# Estimates from a network trained on simulations for known or invented materials (not calculations)

ML-r²SCAN run on monoclinic La2Mg3Si4 (P21/c), (100)-oriented surface finished: work function = 3.94 eV
ML-r²SCAN+rVV10 with HSE06 band edges run on BiOI monolayer on a PdTe2 electrode (remark: this method failed a lab check) finished: electron barrier = -0.06 eV
ML-r²SCAN+rVV10 run on ZrNCl monolayer on a Sn(101) electrode finished: unrelaxed work of separation = 0.26 J/m²
ML-r²SCAN with HSE06 band edges run on BaSi3BrN7 (C2/c), interstitial Ba, in the growth that favours it most (remark: further charges may be stable) finished: formation energy with Fermi level in mid gap = 6.31 eV
an ML model of a dielectric-dependent hybrid+SOC run on interface of PbHf0.25Sn0.75O3 with CaHfO3, (001) orientation, at the in-plane lattice constant of BaSn0.5Ge0.5O3 (remark: this method failed a lab check) finished: hole barrier from the first layer into the second = 0.88 eV
ML-r²SCAN run on PdTe on CdZnTe2(110) finished: interface energy = 0.58 J/m²
ML-r²SCAN+rVV10 with HSE06 band edges run on InAlTe3 (Cc), Sn on In's site, in the growth that favours it most (remark: further charges may be stable) finished: formation energy with Fermi level in mid gap = 0.74 eV
ML-HSE06 run on rhombohedral BaSr6O(AsO4)4 (R-3m) finished: estimated band gap = 4.77 eV
ML-r²SCAN+rVV10 run on a-GeO2–Ga2O3–SnO2 (56.6 mol% GeO2, 20.5 mol% Ga2O3, 22.9 mol% SnO2) (remark: a learned potential made the glass) finished: formation energy = -1.78 eV/atom
ML-r²SCAN run on orthorhombic Ba4GaNbO8 (Cmmm), neutral Vac_Ga, Ga-rich finished: defect formation energy = 8.14 eV
ML-HSE06 run on rhombohedral Mg3Ba2O2N2 (R-3m) (remark: without LO-TO splitting) finished: top optical phonon = 607 cm-1
ML-PBEsol run on hexagonal Ta2MnNb6 (P6/mmm) finished: estimated band gap = 0.00 eV